Estimated by a model fitted to DFT

compound	functional	remark	result
cubic tantalum nitride (100) on a c-BN (100) substrate	ML-estimated r2SCAN+rVV10	this method failed a lab check: work of separation	ideal work of separation (W_sep) 3 J m-2
P63/mmc Ru(10-11) on I41/a CaWO4(001)	ML-estimated r2SCAN+rVV10	this method failed a lab check: work of separation	ideal work of separation (W_sep) 1.37 J m-2
P42/mnm TiO2(110) on R-3m CdCN2(01-12)	ML-estimated r2SCAN+rVV10	-	ideal work of separation (W_sep) 0.66 J m-2
nickel monoaluminide (110) bonded to TaN-ended ε-Fe2N-structured ditantalum nitride (10−11)	ML-estimated r2SCAN+rVV10	this method has passed no lab check, and failed one on pairs that react	separation work 2.63 J m-2
Co2MnAl (100) on a PrCd (110) substrate	ML-estimated r2SCAN+rVV10	-	ideal work of separation (W_sep) 2.84 J m-2
indium monotelluride (100) on an aluminum fluoride (01-12) substrate	ML-estimated r2SCAN+rVV10	this method failed a lab check: work of separation	ideal work of separation (W_sep) 0.19 J m-2
TiTc (110) on a calcium oxide (100) substrate	ML-estimated r2SCAN+rVV10	this method failed a lab check: work of separation	ideal work of separation (W_sep) 0.96 J m-2
molybdenum (110) bonded to CoO-ended delafossite-structured PtCoO2 (01−11)	ML-estimated r2SCAN+rVV10	this method has passed no lab check, and failed one on pairs that react	separation work 3.66 J m-2
Nb3S4 (10-10) on a germanium selenide (001) substrate	ML-estimated r2SCAN+rVV10	this method failed a lab check: work of separation	ideal work of separation (W_sep) 0.97 J m-2
aluminum nitride (10-10) on a niobium pentoxide (001) substrate	ML-estimated r2SCAN+rVV10	-	ideal work of separation (W_sep) 1.1 J m-2
aluminum (110) on a tantalum dioxide (101) substrate	ML-estimated r2SCAN+rVV10	-	ideal work of separation (W_sep) 1.76 J m-2
Nb3Pt (110) on a cubic zinc sulfide (100) substrate	ML-estimated r2SCAN+rVV10	this method failed a lab check: work of separation	ideal work of separation (W_sep) 2.82 J m-2